A fitted model's guesses for real and hypothetical materials (not calculations).

With ML-r2SCAN on a learned potential's paths, we obtain for N migration by the vacancy mechanism in Ti7TaN8 [I41/a] (path: the easiest) a migration barrier of 3.18 eV. Calculations on NiNb2Te2O10 [P-1] with ML-r2SCAN+U yield an estimated E$_{gap}$ of 3.01 eV. With ML-r2SCAN+rVV10, we obtain for Ce(001)/CdF$_{2}$(111) (remark: this method failed a lab check) a W$_{sep}$ of 2.00 J m-2. With ML-r2SCAN meta-GGA, we obtain for the Rb$_{4}$Be$_{3}$O$_{5}$ (102) surface [C2/c] (from the bulk band edges) a valence band maximum below the vacuum level of 3.17 eV.